These calculated values have been blurred a little, so none is exact

Within approximate HSE06, the complex formed by C incorporated on the O sublattice and C incorporated on the O sublattice in α-quartz SiO₂ (remark: the host may rearrange around C_O–C_O(+2)) is found to have an E_bind (Fermi level at the valence band maximum, isolated defects minus complex) of 1.12 eV.
Within approximate HSE06, the complex formed by Cl incorporated on the O sublattice and interstitial H in monoclinic ZrO₂ is found to have an E_bind (Cl_O⁰ + Hᵢ⁻¹ -> (Cl_O–Hᵢ)⁻¹, isolated defects minus complex) of 0.5 eV.